crystal	functional	remark	estimated Tauc bandgap Eg [eV]
glassy Ga2O3-Nb2O5-Bi2O3 (14 mol% Nb2O5 and 12 mol% Bi2O3, balance Ga2O3)	ML-r²SCAN with HSE06's shift	a learned potential made the glass; this method failed a lab check	4.09
amorphous Si49Zr31Te15B5 oxide	ML-r²SCAN with HSE06's shift	a learned potential made the glass; this method failed a lab check	4.79
amorphous Ti75Hf17Nb8 oxide	ML-r²SCAN with HSE06's shift	a learned potential made the glass; this method failed a lab check	4.07
amorphous Ni41Si31B28 oxide	ML-r²SCAN with HSE06's shift	a learned potential made the glass; this method failed a lab check	5.01
glassy Sb37Ge32Te31	ML-r²SCAN with HSE06's shift	a learned potential made the glass; this method failed a lab check	0.27
glassy Al2O3-MgO-SiO2-Y2O3 (31.3 mol% Al2O3, 25.9 mol% SiO2 and 4.8 mol% Y2O3, balance MgO)	ML-r²SCAN with HSE06's shift	a learned potential made the glass; this method failed a lab check	5.69
amorphous Sn56Si27Zn9Ga8 oxide	ML-r²SCAN with HSE06's shift	a learned potential made the glass; this method failed a lab check	2.95
glassy Zn45Te43Ge12	ML-r²SCAN with HSE06's shift	a learned potential made the glass; this method failed a lab check	1.23
glassy SiO2-Y2O3-B2O3 (28.1 mol% Y2O3 and 2.6 mol% B2O3, balance SiO2)	ML-r²SCAN with HSE06's shift	a learned potential made the glass; this method failed a lab check	6.39
melt-quenched amorphous Si-Sr-O-N (cation ratio Si:Sr = 75:25, N/(N+O) = 0.4)	ML-r²SCAN with HSE06's shift	a learned potential made the glass; this method failed a lab check	5.08
glassy B2O3/ZnO/La2O3-doped SiO2 (8.9 mol% B2O3, 5.6 mol% ZnO and 2.8 mol% La2O3)	ML-r²SCAN with HSE06's shift	a learned potential made the glass; this method failed a lab check	6.77
amorphous Nb79Na21 oxide	ML-r²SCAN with HSE06's shift	a learned potential made the glass; this method failed a lab check	4.20
glassy Ta2O5-Al2O3-BaO (14.8 mol% BaO and 13 mol% Al2O3, balance Ta2O5)	ML-r²SCAN with HSE06's shift	a learned potential made the glass; this method failed a lab check	4.76
glassy Al2O3-SiO2-P2O5 (40 mol% SiO2 and 15.2 mol% P2O5, balance Al2O3)	ML-r²SCAN with HSE06's shift	a learned potential made the glass; this method failed a lab check	6.56
glassy Ga2O3-SiO2-Ta2O5 (21.4 mol% SiO2 and 8 mol% Ta2O5, balance Ga2O3)	ML-r²SCAN with HSE06's shift	a learned potential made the glass; this method failed a lab check	4.14
amorphous Mo40Sr34Zr21Ta5 oxide	ML-r²SCAN with HSE06's shift	a learned potential made the glass; this method failed a lab check	4.32
glassy Se78Ge16In6	ML-r²SCAN with HSE06's shift	a learned potential made the glass; this method failed a lab check	1.60
amorphous Zr84Hf9P7 oxide	ML-r²SCAN with HSE06's shift	a learned potential made the glass; this method failed a lab check	5.13
amorphous Si72Y28 oxynitride with 53% N	ML-r²SCAN with HSE06's shift	a learned potential made the glass; this method failed a lab check	4.56
glassy TiO2-GeO2-Nb2O5 (38.8 mol% GeO2 and 17.6 mol% Nb2O5, balance TiO2)	ML-r²SCAN with HSE06's shift	a learned potential made the glass; this method failed a lab check	4.31
glassy Al0.78Si0.22O0.74N0.58	ML-r²SCAN with HSE06's shift	a learned potential made the glass; this method failed a lab check	4.69
glassy SnO2-SrO-ZrO2 (17 mol% SrO and 9 mol% ZrO2, balance SnO2)	ML-r²SCAN with HSE06's shift	a learned potential made the glass; this method failed a lab check	2.93
amorphous Hf51Y17Si16La16 oxide	ML-r²SCAN with HSE06's shift	a learned potential made the glass; this method failed a lab check	5.69
glassy Si76Ta15As9	ML-r²SCAN with HSE06's shift	a learned potential made the glass; this method failed a lab check	1.71
glassy Al0.56Si0.26Ta0.18O0.81N0.66	ML-r²SCAN with HSE06's shift	a learned potential made the glass; this method failed a lab check	3.95
glassy Y0.56Nb0.44O1.64N0.2	ML-r²SCAN with HSE06's shift	a learned potential made the glass; this method failed a lab check	3.92
glassy B2O3-GeO2-Al2O3 (31.1 mol% B2O3 and 20.5 mol% Al2O3, balance GeO2)	ML-r²SCAN with HSE06's shift	a learned potential made the glass; this method failed a lab check	5.38
glassy HfO2-GeO2-B2O3 (24.3 mol% GeO2 and 10.5 mol% B2O3, balance HfO2)	ML-r²SCAN with HSE06's shift	a learned potential made the glass; this method failed a lab check	5.47
glassy La2O3-ZrO2-SiO2 (30.7 mol% La2O3 and 24.8 mol% SiO2, balance ZrO2)	ML-r²SCAN with HSE06's shift	a learned potential made the glass; this method failed a lab check	5.43
glassy La2O3-Al2O3 (34 mol% Al2O3, balance La2O3)	ML-r²SCAN with HSE06's shift	a learned potential made the glass; this method failed a lab check	5.34
glassy La2O3/ZrO2/Nb2O5-doped HfO2 (10.8 mol% La2O3, 6.8 mol% ZrO2 and 2.8 mol% Nb2O5)	ML-r²SCAN with HSE06's shift	a learned potential made the glass; this method failed a lab check	4.83
glassy Si0.77Hf0.19La0.04O1.54N0.29	ML-r²SCAN with HSE06's shift	a learned potential made the glass; this method failed a lab check	5.20